Calculated results with some random noise added

[approximate HSE06] monoclinic HfO2 (space group P21/c), nearest-neighbour pair of one Lu atom in place of a host Hf atom and a single Si atom replacing Hf (remark: some electrons of Lu_Hf–Si_Hf(-2) may be the host's own): binding energy of the -2 complex = -0.22 eV